1. ScNi$_2$Ga deposited on AlGaN$_2$(000$\bar{1}$): ML-r2SCAN interfacial energy 0.14 J m⁻²
2. amorphous Ge31Se21Sb6Te20S22: ML-r2SCAN+D3 (remark: a learned potential made the glass) estimated energy gap excluding band tails 1.40 eV